Estimated by a model fitted to DFT

formula, method, remark, work of separation [J/m²]
cubic LaTe (100) on top of α-Ti3AlC2 (0001), ML-r2SCAN+rVV10, -, 1.92
Na (110) on MgWO4 (−111), ML-r2SCAN+rVV10, this method failed a lab check: a work of adhesion's change between two substrates, 0.8